According to ML-r²SCAN+U and HSE06, ScTl2MnO6 [P-1] has an electronic permittivity of 5.91.
According to ML-r²SCAN+rVV10, Sb<sub>2</sub>Te<sub>3</sub>(0001) on a Si<sub>3</sub>Ge(110) [diamond structure (100)] substrate (remark: this method failed a lab check) has a work of separation of 0.92 J/m².
At the ML-r²SCAN+rVV10 level, amorphous Si51Nb25B24 oxide (remark: a learned potential made the glass) shows a Young's modulus of 50.2 GPa.
At the ML-r²SCAN+rVV10 level, AlF<sub>3</sub>(01-12) on a SrTa<sub>2</sub>O<sub>6</sub>(100) substrate (remark: this method failed a lab check) shows a work of separation of 1.51 J/m².